Machine-learning estimates, not calculations

crystal	case	functional	remark	result
4H-SiC	nearest-neighbor pair of a S_Si substitution and an Ag atom occupying a Si site	surrogate HSE06	-	energy lowering upon pairing, Ag_Si(-2) + S_Si(0) → Ag_Si–S_Si(-2) 1.71 eV
polar orthorhombic HfO2	P_O-Zr_Hf pair	ML-estimated HSE06	shallow levels aren't counted	position of the +5/+3 level above the VBM 2.01 eV